Machine-learning estimates, not calculations

Within ML-predicted r2SCAN+rVV10, InGaAs<sub>2</sub>(100) (P-4m2) [zincblende (110)] on C(110) (Fd-3m) is found to have a work of separation of 2.1 J/m².
Nb<sub>4</sub>O<sub>5</sub>(100) (P4<sub>2</sub>/nmc) on SmRh(110) (Pm-3m) was studied in ML-predicted r2SCAN+rVV10, where its work of separation equals 3.47 J/m².
Within ML-predicted r2SCAN+rVV10, Ir(111) (Fm-3m) on BiTi<sub>8</sub>O<sub>7</sub>(010) (Cmmm) is found to have a work of separation of 3.54 J/m².
Within ML-predicted r2SCAN+rVV10, P63/mmc Re(10-11) on P6/mmm TaB2(10-11) is found to have a work of separation of 4.43 J/m².
R-3m HgIn(10-14) on P63/mmc Nb2GaC(0001) was studied in ML-predicted r2SCAN+rVV10, where its work of separation equals 2.88 J/m².
Within ML-predicted r2SCAN+rVV10, Ba<sub>2</sub>BiSbO<sub>6</sub>(11-20) (R-3) on Sr<sub>3</sub>P<sub>4</sub>(100) (Fdd2) is found to have a work of separation of 1.15 J/m².
Within ML-predicted r2SCAN+rVV10, Zn(0001) (P6<sub>3</sub>/mmc) on Li<sub>2</sub>CeP<sub>2</sub>(0001) (P-3m1) (remark: this method failed a lab check: work of separation) is found to have a work of separation of 0.85 J/m².
IrSi(011) (Pnma) on MgPdF<sub>6</sub>(01-12) (R-3) was studied in ML-predicted r2SCAN+rVV10 (remark: this method failed a lab check: work of separation), where its work of separation equals 2.52 J/m².
Nb<sub>3</sub>Sn(100) (Pm-3n) on InAs(100) (F-43m) was studied in ML-predicted r2SCAN+rVV10 (remark: this method failed a lab check: work of separation), where its work of separation equals 2.49 J/m².
Within ML-predicted r2SCAN+rVV10, YIr<sub>2</sub>(110) (Fd-3m) on MgBe<sub>2</sub>N<sub>2</sub>(0001) (P-3m1) (remark: this method failed a lab check: work of separation) is found to have a work of separation of 2 J/m².
Within ML-predicted r2SCAN+rVV10, Na(110) on BeAl2O4(101) (olivine structure) (remark: this method failed a lab check: a work of adhesion's change between two substrates) is found to have a work of separation of 0.92 J/m².
Within ML-predicted r2SCAN+rVV10, V<sub>3</sub>Ge(111) (Pm-3n) on Ac(111) (Fm-3m) is found to have a work of separation of 2.72 J/m².
Zr<sub>5</sub>Te<sub>4</sub>(100) (I4/m) on LiBr(110) (Fm-3m) was studied in ML-predicted r2SCAN+rVV10 (remark: this method failed a lab check: work of separation), where its work of separation equals 0.6 J/m².
Within ML-predicted r2SCAN+rVV10, TaNi<sub>2</sub>(112) (I4/mmm) on ScAlN<sub>2</sub>(010) (Pmc2<sub>1</sub>) [wurtzite (10-10)] (remark: this method failed a lab check: work of separation) is found to have a work of separation of 2.53 J/m².
Within ML-predicted r2SCAN+rVV10, a LiPb(11-20)/K2PtCl6(110) stack (remark: this method failed a lab check: work of separation) is found to have a work of separation of 0.95 J/m².
Pbcn FeAl3Si2(001) on I4/mmm Ba2SnO4(001) was studied in ML-predicted r2SCAN+rVV10 (remark: this method failed a lab check: work of separation), where its work of separation equals 2.17 J/m².
Within ML-predicted r2SCAN+rVV10, InS(101) (Pnnm) on BaTe<sub>2</sub>(101) (I4/mcm) is found to have a work of separation of 0.61 J/m².
PmPo(100) (Fm-3m) on BiVO<sub>4</sub>(010) (C2/c) was studied in ML-predicted r2SCAN+rVV10 (remark: this method failed a lab check: work of separation), where its work of separation equals 1.4 J/m².
P42/nmc Nb4O5(101) on P4/mmm K2PtCl4(100) was studied in ML-predicted r2SCAN+rVV10 (remark: this method failed a lab check: work of separation), where its work of separation equals 1.01 J/m².
Within ML-predicted r2SCAN+rVV10, ZnPdF<sub>6</sub>(0001) (R-3) on MgTiO<sub>3</sub>(0001) (R-3) is found to have a work of separation of 1.95 J/m².
Within ML-predicted r2SCAN+rVV10, Rh(111) on Al2SiO5(101) (andalusite structure) (remark: this method failed a lab check: a work of adhesion's change between two substrates) is found to have a work of separation of 1 J/m².
Within ML-predicted r2SCAN+rVV10, TiRe(100) (Pm-3m) on Ru<sub>2</sub>B<sub>3</sub>(10-12) (P6<sub>3</sub>/mmc) is found to have a work of separation of 5.49 J/m².
Within ML-predicted r2SCAN+rVV10, Fd-3m Bi2Ru2O7(100) on Cmcm Ca3VN3(100) (remark: this method failed a lab check: work of separation) is found to have a work of separation of 2.05 J/m².
Within ML-predicted r2SCAN+rVV10, BaPd(010) (Cmcm) on GaSe(0001) (P6<sub>3</sub>/mmc) (remark: this method failed a lab check: work of separation) is found to have a work of separation of 0.61 J/m².
Within ML-predicted r2SCAN+rVV10, Cu<sub>6</sub>Sn<sub>5</sub>(110) (C2/c) on Al(100) (Fm-3m) is found to have a work of separation of 2.02 J/m².
Within ML-predicted r2SCAN+rVV10, Hf<sub>2</sub>Ge(101) (I4/mcm) on AlGaN<sub>2</sub>(100) (Pmc2<sub>1</sub>) [wurtzite (11-20)] (remark: this method failed a lab check: work of separation) is found to have a work of separation of 2.49 J/m².
P63/mmc PtSn(10-11) on P63/mmc InGaO3(0001) was studied in ML-predicted r2SCAN+rVV10 (remark: this method failed a lab check: work of separation), where its work of separation equals 1.2 J/m².
Er(10-10) (P6<sub>3</sub>/mmc) on Ga(001) (Cmce) was studied in ML-predicted r2SCAN+rVV10, where its work of separation equals 2.82 J/m².
Within ML-predicted r2SCAN+rVV10, WC(11-20) (P-6m2) on SrTl(111) (Pm-3m) is found to have a work of separation of 2.52 J/m².
SrTl(111) (Pm-3m) on CsCuO(110) (Cmcm) was studied in ML-predicted r2SCAN+rVV10 (remark: this method failed a lab check: work of separation), where its work of separation equals 0.68 J/m².
Within ML-predicted r2SCAN+rVV10, I4/mmm Y2BiO2(001) on Cmcm NiB(110) is found to have a work of separation of 3.1 J/m².
Pbcn V2C(110) on Cmcm HfGe2(010) was studied in ML-predicted r2SCAN+rVV10, where its work of separation equals 4.13 J/m².